Calculated results with some random noise added

Task: estimate the approximate r²SCAN result for Mg migration by the vacancy mechanism in BeO (P63mc) (wurtzite, on Be's site, paired with a vacancy of Be, charge -2).
Answer: migration barrier (within the (0 0 1) plane) 1.37 eV

Q: What does approximate r²SCAN give for diffusion of nitrogen-site sulfur via nitrogen vacancies in titanium(III) nitride (TiN) (Fm-3m) (rock-salt)?
A: The migration barrier (in all three dimensions) is 4.07 eV.

Task: estimate the approximate r²SCAN result for migration of the ruthenium interstitial in hafnium dioxide (HfO2) (Pca21) (polar orthorhombic, q=+1, unpaired electrons: 1).
Answer: migration barrier (along [0 0 1]) 2.28 eV

Q: What does approximate HSE06 give for migration of the magnesium interstitial in tungsten(IV) sulfide (WS2) (P63/mmc) (bulk 2H, q=+2)?
A: The migration barrier (within the (0 0 1) plane) is 1.55 eV.

Task: estimate the approximate r²SCAN result for diffusion of calcium-site sodium via calcium vacancies in calcium difluoride (CaF2) (Fm-3m) (fluorite-type, q=-3) (remark: The guest and the vacancy have formal charges of one sign, so they may repel, and be kept together only by the definition).
Answer: migration barrier (in all three dimensions) 1.85 eV

Task: estimate the approximate HSE06 result for Se migration by the vacancy mechanism in Si (Fd-3m) (diamond-cubic, on Si's site, paired with a vacancy of Si, charge 0, unpaired electrons: 2) (remark: If the spin changes on the way, to 0 unpaired electrons, the barrier in r2SCAN could be as low as 2.00 eV; If the spin changes on the way, to 0 unpaired electrons, the barrier in HSE06 could be as low as 2.01 eV).
Answer: migration barrier (in all three dimensions) 2.15 eV

Q: What does approximate HSE06 give for migration of the argon interstitial in gallium monophosphide (GaP) (F-43m) (zinc-blende, q=0)?
A: The migration barrier (in all three dimensions) is 0.75 eV.

Q: What does approximate HSE06 give for migration of the silicon interstitial in cadmium(II) telluride (CdTe) (F-43m) (zinc-blende, q=+2)?
A: The migration barrier (in all three dimensions) is 0.26 eV.

Q: What does approximate HSE06 give for diffusion of titanium-site silicon via titanium vacancies in titanium(IV) oxide (TiO2) (P42/mnm) (rutile, q=-4)?
A: The migration barrier (in all three dimensions) is 1.9 eV.

Task: estimate the approximate r²SCAN result for Pd migration by the interstitial mechanism in SnO2 (P42/mnm) (rutile, charge +2).
Answer: migration barrier (along [0 0 1]) 0.75 eV

Q: What does approximate HSE06 give for Fe migration by the interstitial mechanism in Y2O3 (Ia-3) (bixbyite, charge 0, unpaired electrons: 2)?
A: The migration barrier (in all three dimensions) is 1.11 eV.

Q: What does approximate r²SCAN give for diffusion of selenium-site sulfur via selenium vacancies in zinc monoselenide (ZnSe) (F-43m) (zinc-blende, q=+2)?
A: The migration barrier (in all three dimensions) is 1.49 eV.

Q: What does approximate HSE06 give for diffusion of arsenic-site phosphorus via arsenic vacancies in gallium monoarsenide (GaAs) (F-43m) (zinc-blende, q=+1)?
A: The migration barrier (in all three dimensions) is 3.15 eV.

Q: What does approximate r²SCAN give for As migration by the interstitial mechanism in YF3 (Pnma) (orthorhombic, charge -1)?
A: The migration barrier (in all three dimensions) is 1.24 eV.

Q: What does approximate HSE06 give for migration of the cobalt interstitial in zirconium oxide (ZrO2) (P21/c) (monoclinic, q=+2, unpaired electrons: 1) (remark: If the spin changes on the way, to 3 unpaired electrons, the barrier in r2SCAN could be as low as 2.90 eV; If the spin changes on the way, to 3 unpaired electrons, the barrier in HSE06 could be as low as 2.59 eV)?
A: The migration barrier (along [1 0 1]) is 3 eV.

Task: estimate the approximate HSE06 result for migration of the germanium interstitial in molybdenum(IV) sulfide (MoS2) (P63/mmc) (bulk 2H, q=+2) (remark: r2SCAN's barrier changed by -0.16 eV from the smaller supercell to the larger, so it may not be converged in the cell's size).
Answer: migration barrier (within the (0 0 1) plane) 1.5 eV